Ge2CrSe3 in Cmcm | ML-r2SCAN+U | ferromagnetic stabilization energy relative to the lowest competing magnetic order -8 meV per magnetic atom
orthorhombic Zr2Cu2In in Cmmm, orthorhombic | ML-r²SCAN | product of bulk resistivity and mean free path (ρ0λ) along the optimal axis 10 ×10⁻¹⁶ Ω m²